Estimates for ideal, clean interfaces

1. P-3m1 BaMg2Sb2(10-11) on top of Cmc2_1 Si2N2O(010): surrogate r2SCAN+rVV10 ideal work of separation (W_sep) 1.75 J/m²
2. P63/mmc VP(10-10) on P-6m2 MoP(10-10): surrogate r2SCAN+rVV10 ideal work of separation (W_sep) 2.93 J/m²
3. Fmmm Cs2P3(111) on top of Fm-3m Na2Te(111): surrogate r2SCAN+rVV10 ideal work of separation (W_sep) 0.26 J/m²
4. P21/m Nb2Se3(10-1) on I4/mmm Nd2O2Te(103): surrogate r2SCAN+rVV10 (remark: this method failed a lab check: work of separation) ideal work of separation (W_sep) 0.65 J/m²
5. Pnma ZrGe(010) on top of I4_1/amd WB(112): surrogate r2SCAN+rVV10 ideal work of separation (W_sep) 3.19 J/m²
6. Fm-3m SrS(100) on top of Fd-3m C(111): surrogate r2SCAN+rVV10 ideal work of separation (W_sep) 1.08 J/m²
7. P63/mcm Zr5Al3C(0001) on Pm-3m HoRh(111): surrogate r2SCAN+rVV10 ideal work of separation (W_sep) 3.95 J/m²
8. P6_3/mmc MoSe2(0001) on top of Fm-3m LiH(100): surrogate r2SCAN+rVV10 ideal work of separation (W_sep) 0.36 J/m²
9. Ir(001)/TiSi-ended Mn5Si3-type Ti5Si3(0001) interface: surrogate r2SCAN+rVV10 (remark: this method has passed no lab check, and failed one on pairs that react) separation work 5.4 J/m²
10. Im-3m W(100) on R-3m MoB2(10-14): surrogate r2SCAN+rVV10 ideal work of separation (W_sep) 5 J/m²
11. I4/mcm Hf2Si(101) on top of Pmmn Cu3Sn(001): surrogate r2SCAN+rVV10 ideal work of separation (W_sep) 2.92 J/m²
12. C2/m Ta2Te3(20-1) on top of F-43m CdS(110): surrogate r2SCAN+rVV10 (remark: this method failed a lab check: work of separation) ideal work of separation (W_sep) 0.26 J/m²
13. Pm-3m ZrRh3(111) on top of P4/nmm PaAs2(001): surrogate r2SCAN+rVV10 ideal work of separation (W_sep) 3.17 J/m²
14. Zn(0001)/rock salt-type VC(110) interface: surrogate r2SCAN+rVV10 (remark: this method has passed no lab check, and failed one on pairs that react) separation work 2.66 J/m²
15. P4/nmm LaOF(101) on R-3m RbTbS2(0001): surrogate r2SCAN+rVV10 ideal work of separation (W_sep) 0.26 J/m²
16. R-3m La2GeI2(0001) on Pnma BaI2(001): surrogate r2SCAN+rVV10 ideal work of separation (W_sep) 0.16 J/m²
17. Pm-3m LaCd(100) on top of Pm-3m PrHg(110): surrogate r2SCAN+rVV10 ideal work of separation (W_sep) 1.71 J/m²
18. Fm-3m LaSe(100) on top of P4_12_12 SiO2(001): surrogate r2SCAN+rVV10 (remark: this method failed a lab check: work of separation) ideal work of separation (W_sep) 1.86 J/m²
19. Pm-3m PrHg(110) on top of Pnma Mg2SiO4(101): surrogate r2SCAN+rVV10 (remark: this method failed a lab check: work of separation) ideal work of separation (W_sep) 1.53 J/m²
20. Pm-3m YbHg(110) on top of Fm-3m TiC(100): surrogate r2SCAN+rVV10 ideal work of separation (W_sep) 2.05 J/m²
21. Ba(110)/spinel-type MgGa2O4(001) interface: surrogate r2SCAN+rVV10 (remark: this method failed a lab check: a work of adhesion's change between two substrates) separation work 1.17 J/m²
22. Sr(111) on CaMoO4(112) (scheelite structure): surrogate r2SCAN+rVV10 (remark: this method failed a lab check: a work of adhesion's change between two substrates) separation work 1.22 J/m²
23. Fm-3m Co2FeAl(100) on top of Pbam PbZrO3(001): surrogate r2SCAN+rVV10 (remark: this method failed a lab check: work of separation) ideal work of separation (W_sep) 2.81 J/m²
24. Pm-3m MgAu(111) on top of P6_3/mcm Hf5Si3(0001): surrogate r2SCAN+rVV10 ideal work of separation (W_sep) 3.54 J/m²